Learned estimates of DFT results for known or invented materials (not calculations).

ML-r2SCAN predicts that SrOsTeO6 (P312) has an effective mass of electrons of 7 m_e.

an ML model of a dielectric-dependent hybrid with spin–orbit coupling predicts that the β-Bi2O3/β-AlGaO3 interface (substrate: β-Ga2O3(001)) (remark: this method failed a lab check) has a conduction-band offset (β-AlGaO3 minus β-Bi2O3) of 1.8 eV.

ML-r²SCAN and r²SCAN+rVV10 predicts that KNpBr3 (Pnma) has a static k value of 8.

ML-r2SCAN predicts that Gd24BiGa7O48 (Cm) has a static k value of 16.

ML-r2SCAN predicts that a Ba3CuSb2O9(010) slab (Cmc21) has an ionization potential of 4.5 eV.

ML-r²SCAN, quasi-harmonic to first order gives KCo7NiSnPt3 (P4/mbm) an average linear CTE at 300 K (r2SCAN) of 15 ppm/°C.

ML-HSE06 predicts that Mo3B4O15 (Pm) has an estimated energy band gap of 3.8 eV.

ML-r²SCAN with HSE06 band edges gives the H interstitial in Hf3GeO8 (I-42m) (in the growth environment that most promotes this defect) (remark: further charges may be stable) a defect formation energy E^f for a mid-gap Fermi level of 1.5 eV.

ML-HSE06 predicts that interstitial O in Sr2In2O7 (Imma) (remark: further charges may be stable) has an E(1+/0) - E_VBM of 0.6 eV.

ML-HSE06 with spin–orbit coupling gives the SiGe (53.125% Ge)/GaPSb (31.25% Sb) interface (substrate: Hg0.375Mg0.625S(110)) (remark: this method failed a lab check) a valence-band offset (Si0.46875Ge0.53125 minus GaP0.6875Sb0.3125) of 0.1 eV.

ML-r²SCAN+rVV10 with HSE06 band edges gives a HfN(100) contact on Si3Ge(110) [diamond structure (100)] (remark: this method failed a lab check) an n-type barrier height of 0.7 eV.

ML-r²SCAN+rVV10 gives V5Si3(100)/tetragonal GeO2(100) (remark: this method failed a lab check) an ideal work of separation of 3.4 J m-2.

ML-r²SCAN+rVV10 predicts that niobium gallium oxide glass (Nb0.62Ga0.38O2.12) (remark: a learned potential made the glass) has an E-modulus of 72 GPa.

ML-r²SCAN+rVV10 predicts that Nd3Al3Bi4 (I-43d) (remark: without LO-TO splitting) has a highest-frequency Γ mode without LO–TO splitting of 283 1/cm.

ML-r2SCAN gives Ti2SeO5 (P21/c) a static k value of 21.

ML-r²SCAN, quasi-harmonic to first order gives Na3VO4 (I-42m) an average linear CTE at 300 K (r2SCAN) of 16 ppm/°C.

an ML model of a dielectric-dependent hybrid with spin–orbit coupling predicts that the SrZr0.5Ti0.5O3/CaSnO3 interface (substrate: GdScO3(001)) (remark: this method failed a lab check) has a valence-band offset (SrZr0.5Ti0.5O3 minus CaSnO3) of 0.6 eV.

ML-r2SCAN gives Sr8ScAl2 (C2/m) a bare plasma frequency ωpl of 1.4 eV.

ML-r2SCAN predicts that the (101) surface of Tm3Sc2Ru2 (C2/c) has an electron work function of 3.2 eV.

ML-r²SCAN+rVV10 gives a BaSbSe2F(010) slab (P-1) a surface energy γ of 0.3 J m-2.

ML-r2SCAN predicts that the Ru host with Hg solute at T = 750 K has a segregation free energy at grain boundaries (ΔF_seg) of -0.9 eV.

ML-r²SCAN+rVV10 predicts that Cu2HgSiTe2Se2 (Fmm2) (temperature: 300) has a mean κ_lat at 300 K with no phonon–isotope scattering (r2SCAN phonon BTE) of 1.0 W/m-K.

ML-r2SCAN gives the Cu host with H solute at T = 600 K a segregation free energy at grain boundaries (ΔF_seg) of -0.2 eV.

ML-r2SCAN gives La3Ga2Ag2PdAu8 (P4/nmm) a bare plasma frequency ωpl of 4.2 eV.